Properties predicted by machine learning for materials that may not exist (not first-principles results)

ML-r²SCAN+rVV10 run on rhombohedral Na₃NdBr₆ (01-12) (R-3, no. 148) finished: specific surface energy = 0.26 J m⁻²
ML-DFT (r2SCAN) run on orthorhombic SnTe₂ (100) (Pnma, no. 62) finished: specific surface energy = 0.12 J m⁻²
ML-DFT (r2SCAN) run on KBaPaO4 (I4mm), (101) surface finished: specific surface energy = 0.73 J m⁻²
ML-DFT (r2SCAN) run on Mg2Rh3Al9 (C2/c), (20-1) surface finished: specific surface energy = 1.49 J m⁻²
ML-r²SCAN+rVV10 run on Mg5InSb2As3 (Cc), (11-1) surface finished: specific surface energy = 0.65 J m⁻²
ML-r²SCAN+rVV10 run on GeLaGa3S7 (P21), (100) surface finished: specific surface energy = 0.51 J m⁻²
ML-DFT (PBEsol) run on hexagonal Li₂Ag (11-21) (P6/mmm, no. 191) finished: specific surface energy = 0.68 J m⁻²
ML-DFT (r2SCAN) run on InGaSiTeSe (P3m1), (0001) surface finished: specific surface energy = 0.03 J m⁻²
ML-r²SCAN+rVV10 run on orthorhombic TiVB₄ (012) (Immm, no. 71) finished: specific surface energy = 3.34 J m⁻²
ML-DFT (r2SCAN) run on hexagonal In₃Te₂MoSe₃ (10-11) (P6₃/mmc, no. 194) finished: specific surface energy = 0.35 J m⁻²
ML-DFT (r2SCAN) run on monoclinic RhTa₁₁N₁₂ (010) (C2, no. 5) finished: specific surface energy = 2.57 J m⁻²
ML-r²SCAN+rVV10 run on TaNi2SbPt2 (C2/c), (10-1) surface finished: specific surface energy = 1.57 J m⁻²
ML-DFT (r2SCAN) run on CaPbZr2O6 (P1), (01-1) surface finished: specific surface energy = 1.08 J m⁻²
ML-r²SCAN+U run on tetragonal CrMoS₄F (102) (P4/nmm, no. 129) finished: specific surface energy = 0.49 J m⁻²
ML-DFT (r2SCAN) run on CaCu3Al2 (P6/mmm), (21-31) surface finished: specific surface energy = 1.32 J m⁻²
ML-DFT (r2SCAN) run on cubic CuBi₂Se₄ (311) (Fd-3m, no. 227) finished: specific surface energy = 0.25 J m⁻²
ML-r²SCAN+rVV10 run on tetragonal HgK₈Br (001) (I4/mmm, no. 139) finished: specific surface energy = 0.14 J m⁻²
ML-DFT (r2SCAN) run on CdPd2Ag3 (Cmmm), (131) surface finished: specific surface energy = 1.07 J m⁻²
ML-DFT (r2SCAN) run on monoclinic Hf₃TaN₂ (20-1) (C2/m, no. 12) finished: specific surface energy = 2.32 J m⁻²
ML-DFT (r2SCAN) run on tetragonal Zn₃Sn₂ (105) (I4/mmm, no. 139) finished: specific surface energy = 0.47 J m⁻²
ML-DFT (r2SCAN) run on monoclinic Cu₈Zn₄Ge₄PTe₁₅ (110) (Cm, no. 8) finished: specific surface energy = 0.39 J m⁻²
ML-DFT (r2SCAN) run on monoclinic Sc₂Zr₃Si₄ (010) (P2₁/c, no. 14) finished: specific surface energy = 1.84 J m⁻²
ML-DFT (r2SCAN) run on orthorhombic HfAs₂N₄ (001) (Cmcm, no. 63) finished: specific surface energy = 0.42 J m⁻²
ML-DFT (PBEsol) run on hexagonal Y₅Sn₃N (21-30) (P6₃/mcm, no. 193) finished: specific surface energy = 1.30 J m⁻²